Properties predicted by machine learning (not first-principles results)

Calculations on the (21-34) surface of Sr2SeS (R-3m) (from the bulk band edges) with ML-HSE yield an ionization energy of 5.12 eV.
With ML-r2SCAN+rVV10, we obtain for monolayer MoSe2 on NbC(100) a Wad (unrelaxed) of 0.67 J/m².
Calculations on PtSeS (P3m1) with ML-r2SCAN and r2SCAN+rVV10 yield a clamped-ion dielectric permittivity ε(∞) of 19.1.
With ML-r2SCAN+rVV10, we obtain for Cs2Bi2NpTe6 (C2/m) an electron effective mass m* of 11.5 m0.
With ML-r2SCAN+rVV10 with HSE06 band edges, we obtain for Ru(0001) in contact with LiYF4(112) a ΦBn of 4.23 eV.
With ML-r2SCAN+rVV10, we obtain for Sr2NBr(0001) deposited on ZnWO4(110) (remark: this method failed a lab check) a work of separation per unit area of 0.42 J/m².
With ML-r²SCAN, we obtain for trigonal B2Ga3Nb (P3m1) a bulk resistivity at room temperature of 18.2 micro-ohm cm.
Calculations on amorphous Ge34Si26Al21In19 oxide with ML-r2SCAN+rVV10 (remark: a learned potential made the glass) yield a mass density ρm of 3.91 g cm⁻³.
Calculations on Ca4Mg8Cd5Ni2S19 (P2) with ML-r²SCAN yield a static k value of 9.9.
Calculations on tetragonal K2LiO4Ta (I4/mmm) with ML-r2SCAN+U yield a predicted band gap of 3.69 eV.
With ML-r²SCAN, we obtain for the (10-1) surface of LiSmTh9SnO22 (C2/m) a surface energy per unit area of 1.05 J/m².
With ML-r2SCAN+rVV10, we obtain for monoclinic Ba6PSb3 (P2_1/c) a bulk elastic modulus of 25.2 GPa.
Calculations on the (0001) rhombohedral I3Tm surface (R-3) (from the bulk band edges) with ML-r2SCAN+rVV10 (remark: 4f levels left out) yield an ionization energy of 6.59 eV.
With ML-r²SCAN, we obtain for monoclinic Mg2O16Si6Zr3 (C2/m) (remark: without LO-TO splitting) a top zone-centre optical mode of 1081 cm-1.
With ML-r²SCAN, we obtain for Yb3Ge5 on top of Ga2AsP(001) an energy per unit interface area of 0.07 J/m².
With ML-HSE06 + spin-orbit coupling, we obtain for Ga0.75Al0.25P/Ga0.9375Al0.0625P, (001) orientation, at the in-plane lattice constant of GaAs (remark: this method failed a lab check) a valence band offset of Al0.25Ga0.75P with respect to Al0.0625Ga0.9375P of -0.12 eV.
With an ML model of the study of adsorption in HSE06 (starting from r2SCAN's structures), we obtain for the (010) monoclinic Hf2In5Ir4TbZr surface (Cm) a HSE06 adsorption energy of O of -1.64 eV.
Calculations on Pt(001) in contact with Ta2C(0001) with ML-r2SCAN+rVV10 (remark: this method failed a lab check) yield an interface separation energy of 6.35 J/m².
With ML-r2SCAN+rVV10, we obtain for 1L-InSe/Cu3Au(111) a Wad (unrelaxed) of 0.65 J/m².
With ML-r2SCAN+rVV10, we obtain for amorphous Cu45Ta38Zr17 oxide (remark: a learned potential made the glass) a Young's modulus of 95 GPa.
With ML-r2SCAN+rVV10 with HSE06 band edges, we obtain for NaO(10-10) on a SiO2(001) [I-42d] substrate a valence band offset of NaO with respect to SiO2 of 3.14 eV.
Calculations on MgTi2N2 (P4/nmm) with ML-r²SCAN yield a predicted band gap of 0.00 eV.
With ML-r2SCAN+rVV10 with HSE06 band edges, we obtain for 1L-HfSe2/Y(10-10) (remark: this method failed a lab check) a ΦBn of 0.24 eV.
Calculations on Te in hcp Co at 500 K with ML-r²SCAN yield a grain boundary segregation free energy of -0.78 eV.